Within ML-HSE06 hybrid DFT, LaCl₂F (C2/m) is found to have an estimated bandgap of 6.15 eV.